At the ML-r2SCAN level, hexagonal AuRuGd [P-62m, No. 189] shows an E_f of -0.41 eV atom⁻¹.